V2Rh9Cu (space group P4/mmm); ML-DFT-r2SCAN; volume-normalized absorption cross section of a small nanosphere in water (400–700 nm): 6.5 μm²/μm³
CrMnV2 (space group F-43m); ML-DFT-r2SCAN; volume-normalized absorption cross section of a small nanosphere in water (400–700 nm): 8.5 μm²/μm³
Sr2Au2In (space group P4/mbm); ML-DFT-r2SCAN; volume-normalized absorption cross section of a small nanosphere in water (400–700 nm): 29 μm²/μm³
Mg4Sc2NbAl15Ag3 (space group Pmmn); ML-DFT-r2SCAN; volume-normalized absorption cross section of a small nanosphere in water (400–700 nm): 10 μm²/μm³
Ca3LaGe4Pd2 (space group C2/m); ML-DFT-r2SCAN; volume-normalized absorption cross section of a small nanosphere in water (400–700 nm): 19 μm²/μm³
La3CaGa3 (space group Cmm2); ML-DFT-r2SCAN; volume-normalized absorption cross section of a small nanosphere in water (400–700 nm): 21 μm²/μm³
Ba8Sn16MoIr3Au12 (space group P-4m2); ML-DFT-r2SCAN; volume-normalized absorption cross section of a small nanosphere in water (400–700 nm): 21 μm²/μm³
HfTi2Rh3 (space group P4/mmm); ML-DFT-r2SCAN; volume-normalized absorption cross section of a small nanosphere in water (400–700 nm): 12 μm²/μm³
Ti3Ru2Pt (space group P4/mmm); ML-DFT-r2SCAN; volume-normalized absorption cross section of a small nanosphere in water (400–700 nm): 8.4 μm²/μm³
SrLaIn (space group Pnma); ML-DFT-r2SCAN; volume-normalized absorption cross section of a small nanosphere in water (400–700 nm): 22 μm²/μm³
CaAgAsB (space group P4/nmm); ML-DFT-r2SCAN; volume-normalized absorption cross section of a small nanosphere in water (400–700 nm): 17 μm²/μm³
YTi3Fe4SiIr2 (space group P1); ML-DFT-r2SCAN; volume-normalized absorption cross section of a small nanosphere in water (400–700 nm): 12 μm²/μm³
ErMn2Pt2 (space group I4/mmm); ML-DFT-r2SCAN; volume-normalized absorption cross section of a small nanosphere in water (400–700 nm): 16 μm²/μm³
Y5ZnGaAg3 (space group I-4m2); ML-DFT-r2SCAN; volume-normalized absorption cross section of a small nanosphere in water (400–700 nm): 22 μm²/μm³
SnRh2Ga3 (space group Cmmm); ML-DFT-r2SCAN; volume-normalized absorption cross section of a small nanosphere in water (400–700 nm): 17 μm²/μm³
AgMgSr2Te4 (space group P2/m); ML-r²SCAN+rVV10; volume-normalized absorption cross section of a small nanosphere in water (400–700 nm): 3.9 μm²/μm³